YRe2Si2 (I4/mmm, no. 139) by ML-r²SCAN -> plasma frequency 4.40 eV